Estimated by a model fitted to DFT

formula & functional & remark & W$_{sep}$ [J/m²] \\
\hline
orthorhombic ScAlN$_2$(110) [wurtzite (10-10)]/cubic Rb$_2$O(110) junction & surrogate r2SCAN+rVV10 & - & 2 \\
tetragonal Tb$_2$O$_2$Te(101)/cubic CuCl(111)A junction & surrogate r2SCAN+rVV10 & - & 0.8 \\
F-43m AlSb(110) on R-3m CaCN2(01-12) & surrogate r2SCAN+rVV10 & - & 0.4 \\
I4/mcm Ni2B(101) on Fm-3m AgCl(100) & surrogate r2SCAN+rVV10 & this method failed a lab check: work of separation & 1.6 \\
cubic DyH$_2$(111)/hcp Er(0001) junction & surrogate r2SCAN+rVV10 & - & 2.1 \\
rhombohedral RbTbS$_2$(0001)/cubic NaBr(110) junction & surrogate r2SCAN+rVV10 & - & 0.2 \\
P4/mbm V3B2(110) on Pnma LaScO3(001) & surrogate r2SCAN+rVV10 & this method failed a lab check: work of separation & 2.7 \\
La(111) on WO2(100) (tugarinovite structure) & surrogate r2SCAN+rVV10 & this method has passed no lab check, and failed one on pairs that react & 2.2 \\
trigonal Ti$_6$O(0001)/cubic TaC(100) junction & surrogate r2SCAN+rVV10 & - & 3.9 \\
hexagonal Pt$_2$Ge(10-10)/cubic SrMg(110) junction & surrogate r2SCAN+rVV10 & - & 2.9 \\
tetragonal TeO$_2$(101)/orthorhombic CaBr$_2$(110) junction & surrogate r2SCAN+rVV10 & - & 0.3 \\
Ba(110) on a B-type pentoxide-type Nb$_2$O$_5$(100) substrate & surrogate r2SCAN+rVV10 & this method failed a lab check: a work of adhesion's change between two substrates & 1.7 \\
TiSi$_2$(010) (Cmcm)/orthorhombic BaBr$_2$(001) junction & surrogate r2SCAN+rVV10 & this method failed a lab check: work of separation & 0.7 \\
perovskite CaSnO$_3$(001)/hexagonal Si$_3$N$_4$(10-10) junction & surrogate r2SCAN+rVV10 & - & 2.3 \\
hexagonal Mg(10-10)/rhombohedral RbSmS$_2$(10-14) junction & surrogate r2SCAN+rVV10 & this method failed a lab check: work of separation & 0.7 \\
P4/nmm SrHCl(001) on P-4m2 AlGaAs2(100) [zincblende (110)] & surrogate r2SCAN+rVV10 & - & 0.2 \\